formula; space group; theory; result
HfW3Cl10; C2/m; ML-r2SCAN+rVV10; mh* 8.1 mₑ
Sr4FeS2O12; P-1; ML-r²SCAN; mh* 14.2 mₑ
CaBeAsH; P3m1; ML-r²SCAN; mh* 0.47 mₑ
TbCuS2; P321; ML-r2SCAN, averaged at 300 K, over all directions; average hole effective mass 1.15 mₑ
Lu2HfRuO7; C2/m; ML-r²SCAN; mh* 4.1 mₑ
Ag2In2Po3S; C2; ML-HSE06 with spin-orbit coupling where it matters, averaged at 300 K, over all directions; direction-averaged hole mass from HSE06 0.38 mₑ
Bi2InO4F; P4/mmm; ML-r²SCAN; mh* 1.24 mₑ
Ca3TiO2F6; R-3m; ML-r2SCAN+rVV10; mh* 4.3 mₑ
CaZr8Mn3Sn3PbO24; P-1; ML-r2SCAN+U; mh* 7.7 mₑ
Rb2AgCdCl5; Pmc21; ML-r2SCAN+rVV10; mh* 1.91 mₑ
CaTlZrNbO7; C2/c; ML-r2SCAN+U; mh* 3.07 mₑ
SrLaTa2O3N3; P1; ML-r2SCAN+rVV10; mh* 1.23 mₑ